Values estimated by a neural network for real and hypothetical materials

ML-r²SCAN+U+rVV10 on a learned potential's paths run on Ca3MnI8 (R-3m), Mn migration by the vacancy mechanism, charge: 2, path: the easiest finished: diffusion energy barrier = 1.08 eV